About these data: all values are estimated by a machine-learned model of the named method and are neither calculated nor measured. Some random noise has been added.

The ML-predicted r²SCAN value of the best-site segregation energy for hydrogen at an interstitial site at an interface site in the Ni2Si/Ge(110) stack (remark: an idealized interface) is -1.2 eV.
Going by ML-predicted r²SCAN, the best-site segregation energy (interface minus semiconductor interior) for the selenium-on-Si substitution at the interface that Si(110) forms with Cr3Si (remark: an idealized interface) should be -2.0 eV.
This section concerns one molybdenum atom in an interstitial position at the junction of Zr5Ge3 (Mn5Si3 type) and Si(111) (remark: an idealized interface), whose segregation energy (energy change on moving the dopant from inside the semiconductor to its most stable interface site) in ML-predicted r²SCAN is about -3.4 eV.
The predicted segregation energy (minimum dopant energy over interface sites minus its energy within the semiconductor) for a substitutional nitrogen atom at the buried interface of Ag3Sb-covered Si(111) (remark: an idealized interface), using ML-predicted r²SCAN, is about -1.79 eV.
For nitrogen at a site normally held by Si where VN meets Si(110) (remark: an idealized interface), the ML-predicted r²SCAN dopant segregation energy (positive if the dopant prefers the semiconductor interior to every interface site) is -2.0 eV.
We consider substitutional silicon at an interface site in the Mo/Ge(110) stack (remark: an idealized interface), for which the ML-predicted r²SCAN segregation energy is about -0.5 eV.
For a system consisting of the Cu_i defect where amorphous Zr0.6Tm0.4O1.54N0.17 meets Si(001) (remark: an idealized interface; a learned potential made the glass), the ML-predicted r²SCAN interface segregation energy is about -1.8 eV.
The entry for amorphous Ga0.9Al0.1O1.5 on Si(001) with one niobium atom in an interstitial position at the interface (remark: an idealized interface; a learned potential made the glass) records the ML-predicted r²SCAN segregation energy as about -0.1 eV.
In ML-predicted r²SCAN, the bulk-to-interface segregation energy associated with antimony on the Si sublattice at the junction of Ta2Si and Si(001) (remark: an idealized interface) is -0.38 eV.
For the Nb2Se (relaxed from COD 2106860)/Si(001) interface with an extra chromium atom between lattice sites (remark: an idealized interface), the segregation energy at the ML-predicted r²SCAN level of theory is about -1.32 eV.
For a system consisting of the CoSi2/SiGe(110) heterointerface hosting a single zinc atom replacing Si (remark: an idealized interface), the ML-predicted r²SCAN segregation energy (dopant energy at the best interface site minus that inside the semiconductor) is -0.7 eV.
Modelling an interface between Rh and Si(001) containing substitutional tin (remark: an idealized interface) with ML-predicted r²SCAN, one finds that the energy of segregation (dopant at the optimal interface site minus dopant in the semiconductor) is about -0.9 eV.
For interstitial cobalt at the interface of Si(001) with an overlayer of Pt3Ga (remark: an idealized interface), the ML-predicted r²SCAN solute segregation energy (energy with the dopant at its preferred interface site less that with it in the semiconductor) is -2.28 eV.
In the ML-predicted r²SCAN description of selenium substituting for Si at the interface between amorphous Al0.6Hf0.4O1.7 and SiGe(001) (remark: an idealized interface; a learned potential made the glass), the dopant segregation energy (best interface site relative to the semiconductor interior, negative if the interface is preferred) is -1.4 eV.
The ML-predicted r²SCAN data give the dopant segregation energy (positive if the dopant prefers the semiconductor interior to every interface site) for an interstitial hafnium atom located at the Si(110)/Nb3Pt boundary (remark: an idealized interface) as -2.7 eV.
